Rough figures, taken from calculations and perturbed at random

[approximate HSE06] monoclinic HfO2, silicon on the hafnium site paired with a W_Hf substitution: thermodynamic charge transition level (-1/-2) from the valence band = 4.91 eV
[approximate r2SCAN] HfSiO4 (space group I41/amd), +2 state of interstitial Ni, zircon-type, unpaired electrons: 2: diffusion barrier (along [0 0 1]) = 1.1 eV
[approximate HSE06] 4H-SiC, first-neighbour pair formed by a single Ga atom replacing Si and the S_C substitutional defect: binding energy when E_F lies at mid-gap = 1.59 eV
[approximate r2SCAN] fluorite-type CoSi2, substitutional Pt on the Co sublattice diffusing with a Co vacancy: long-range migration barrier (in all three dimensions) = 2.81 eV
[approximate HSE06] bixbyite In2O3, complex of interstitial O and interstitial O: ε(0/-2) − E_V = 2.18 eV
[approximate HSE06] zinc-blende GaAs, 1NN complex of Se occupying one As site with Zn substituting for Ga: binding energy evaluated at the valence band's top = 0.88 eV
[approximate HSE06] Hf0.5Zr0.5O2 in hafnia's polar orthorhombic form, with Hf and Zr in alternate (001) planes, single F atom replacing O adjacent to Si at a site normally held by Hf (remark: some electrons of F_O–Si_Hf(-2) may be the host's own): -1/-2 level, VBM-referenced = 4.57 eV
[approximate HSE06] β-Si3N4, nearest-neighbour pair of Mg occupying one Si site and one O atom in place of a host N atom (remark: the host may rearrange around O_N(0)): neutral binding energy = 5.51 eV
[approximate HSE06] rock-salt MgO, nearest-neighbour pair of Ga substituting for Mg and the F_O substitutional defect: neutral complex dissociation energy = 1.64 eV
[approximate HSE06] monoclinic ZrO2, complex of N occupying one O site and a single La atom replacing Zr at nearest-neighbour separation: energy of the 0/-2 transition above the valence band top = 2.37 eV
[approximate HSE06] quartz-type GeO2, aluminum at a germanium site paired with a hydrogen interstitial (remark: the host may rearrange around Al_Ge–H_i(-2); at or just beyond a band edge in HSE06): 0/-2 level, VBM-referenced = 5.29 eV
[approximate HSE06] germanium, Sb occupying one Ge site immediately neighbouring the Ge vacancy: E(0/-1) − E_VBM = 0.33 eV
[approximate HSE06] alpha-quartz SiO2 (space group P3221), As at a Si site paired with C replacing an O atom (remark: As_Si–C_O(+4) may not be converged; As_Si–C_O can rearrange into a lower defect; the host may rearrange around As_Si–C_O(+4)): reaction energy gain for As_Si(+1) + C_O(+2) + h⁺ → As_Si–C_O(+4) = -0.01 eV
[approximate HSE06] wurtzite GaN, boron at a gallium site next to an extra, interstitial beryllium atom: binding energy of the +2 complex = 1.25 eV
[approximate HSE06] cubic Y2O3 (space group Ia-3), Si atom occupying an Y site paired with a Zr_Y substitution: E_C − ε(0/-1) = 0.42 eV
[approximate HSE06] w-AlN, Ge on Al's site next to interstitial N: binding energy (positive if they attract) (between neutral defects) = 3.63 eV